| compound | symmetry | method | phonon-limited resistivity at 300 K [μΩ cm] |
|---|---|---|---|
| Ni3Zr | Pm-3m | ML-r²SCAN | 12.9 |